orthorhombic RbNa2LuGe6O15 (Imma), vacant Na site
functional: ML-r2SCAN with HSE06 band edges
remark: further charges may be stable
charge-state transition level (0/1-) referenced to the VBM: 1.49 eV

SrSiBAlON glass (14.4 at.% Sr, 14.4 at.% Si, 9.3 at.% B, 8.3 at.% Al, 22 at.% O and 31.7 at.% N)
functional: ML-r2SCAN+rVV10
remark: a learned potential made the glass
ΔE_form: -1.97 eV per atom

Ca2Bi2Se5 (P-3m1), F on Se's site, in the growth that favours it most
functional: ML-r2SCAN+rVV10 with HSE06 band edges
remark: further charges may be stable
ΔHf (EF = E_VBM + Eg/2): 1.05 eV

Ga0.5625In0.4375As/GaAs heterostructure, pseudomorphic on InP(001)
functional: ML-HSE06 with spin–orbit coupling
remark: this method failed a lab check
VBO (first layer − the second layer): -0.15 eV

rhombohedral Sc4Ni3Au (R-3m)
functional: ML-DFT (r2SCAN)
shear modulus of elasticity: 44.1 GPa

Al2O3/HfY interface
functional: ML-DFT (r2SCAN)
remark: a learned potential made the glass
ideal work of separation with unrelaxed surfaces: 3.72 J/m²

Ta in the Rh matrix (T = 600 K)
functional: ML-DFT (r2SCAN)
ΔG_seg at grain boundaries: -0.19 eV

tetragonal Hf5Fe4 (I4/mmm)
functional: ML-DFT (r2SCAN)
estimated band gap: 0.00 eV

rhombohedral Sr12Nd2Al14V3O40 (R-3)
functional: ML-DFT (r2SCAN)
electron band mass: 7.3 m_e

monolayer MoSe2 on ZrSiS
functional: ML-r2SCAN+rVV10
work of separation without relaxation: 0.30 J/m²

amorphous P84Cu16
functional: ML-DFT (r2SCAN)
remark: a learned potential made the glass
mass density: 3.64 g cm⁻³

monoclinic Ba3As2P4O16 (C2/c)
functional: ML-DFT (r2SCAN)
shear modulus of elasticity: 22.3 GPa